| Formula | Symmetry | System | Theory | Result |
|---|---|---|---|---|
| TaNTe | R-3m | - | ML-DFT-r2SCAN | constant-volume specific heat capacity at 298 K 0.194 J g⁻¹ K⁻¹ |
| Li6CdGe3Te2S8 | C2 | - | ML-DFT-r2SCAN | F_vib(100 K) 38.9 meV per atom |
| Cu4Ni3 | P6/mmm | - | ML-DFT-r2SCAN | longitudinal sound velocity 5.54 km s⁻¹ |
| Ca2MgTe3 | P-3m1 | at 300 K | ML-DFT-r2SCAN | κL,c 3.27 W/m-K |